Surrogate-model predictions

formula  symmetry  case  theory  remark  result
rutile TiO2  P42/mnm  Se on O's site next to interstitial F  estimated HSE06  shallow levels aren't counted  thermodynamic charge transition level (+3/+1) from the valence band 0.89 eV
SiC  F-43m  interstitially diffusing Au in charge state -1, 3C  ML-predicted HSE06  -  migration barrier 2.03 eV
bixbyite Sc2O3  -  N substituting for O paired with Nb substituting for Sc  ML-HSE06  shallow levels aren't counted  +1/0 charge-state transition energy above the VBM 4.27 eV
alpha-GaN  -  Ca_Ga-N_i pair  ML-predicted HSE06  -  stabilization energy of the pair in Ca_Ga(0) + N_i(+1) → Ca_Ga–N_i(+1) 1.38 eV
zinc-blende InP  F-43m  Ga-on-P substitution with a vacant In site as its nearest neighbour  estimated HSE06  shallow levels aren't counted  thermodynamic +2/+1 level above the valence band 0.28 eV
litharge-type SnO  -  nearest-neighbour configuration of the C_O substitutional defect and the Na_Sn substitutional defect  estimated HSE06  -  E_B (neutral) 0.49 eV
bulk 2H-MoS2  -  Cu on Mo's site next to Si on Mo's site  surrogate HSE06  -  fixed-charge binding energy (q = -1) 0.69 eV
β-Ga2O3  -  nearest-neighbor pair of a Fe_Ga substitution and a Fe_Ga substitution  estimated HSE06  -  binding energy of the +1 complex 0.13 eV